Estimates, from a fitted model

# ML-estimated surface electron affinity [eV]; ML-estimated Young's modulus E [GPa]; ML-estimated bulk modulus K [gigapascals]
Ti0.8Pb0.2O2 (P3_121) 5.0 198 175
Ge0.9824Se0.95S0.05 4.1 46.6 36.1
Ga1.9Nd0.1O3 3.8 209 186
CsK2As (Fm-3m) 0.9 19.3 17.1
K0.95Rb0.05Br 0.78 18.8 15.1
CH6NWCl3 3.3 19.2 14.9